# A fitted model's guesses for possibly hypothetical materials

We ran ML-r2SCAN+rVV10 with HSE06 band edges on a TaN(110) contact to ML SnSe2 (remark: this method failed a lab check) and found that its Schottky barrier height for electrons is 0.22 eV. We ran ML-r2SCAN+rVV10 with HSE06 band edges on monolayer ZrS2 on ZrC(100) (remark: this method failed a lab check) and found that its Schottky barrier height for electrons is 0.27 eV. We ran ML-r2SCAN+rVV10 with HSE06 band edges on monolayer Bi2Se3 on Mo(110) (remark: this method failed a lab check) and found that its Schottky barrier height for electrons is -0.48 eV. When a RhTe2 contact to ML TiS3 is calculated with ML-r2SCAN+rVV10 with HSE06 band edges (remark: this method failed a lab check), the Schottky barrier height for electrons is 0.52 eV.